Estimated by a model fitted to DFT

Compound, Space group, Case, Theory, Remark, Result
θ-Al2O3, -, oxygen self-interstitial paired with a germanium dopant on an aluminum site, ML-hybrid DFT (HSE06), -, "association energy (n-type limit, E_F = E_c, > 0 is attractive) -0.31 eV"
HfO2, Pca21, F on O's site next to Re on Hf's site, estimated hybrid DFT (HSE06), -, "association energy (n-type limit, E_F = E_c, > 0 is attractive) 0.48 eV"
Si, -, chromium interstitial paired with a silver substitutional, estimated hybrid DFT (HSE06), -, "association energy ((Ag_Si-Cr_i)^• from Ag_Si^× + Cr_i^•, > 0 is attractive) 1.03 eV"
AlN, -, potassium interstitial paired with a zirconium dopant on an aluminum site, ML-estimated hybrid DFT (HSE06), shallow levels aren't counted, (2+/+) level relative to the valence band maximum 3.84 eV
beta-Ga2O3, C2/m, Mo on Ga's site next to Ti on Ga's site, ML-hybrid DFT (HSE06), shallow levels aren't counted, (3+/2+) level relative to the valence band maximum 1.69 eV
GaN, -, hydrogen interstitial paired with an yttrium dopant on a gallium site, estimated hybrid DFT (HSE06), shallow levels aren't counted, (+/−) level relative to the valence band maximum 2.83 eV
SiC, F-43m, "Y migration by the vacancy mechanism, 3C, on C's site, paired with a vacancy of C, charge -2", ML-DFT (r2SCAN), -, migration barrier 4.82 eV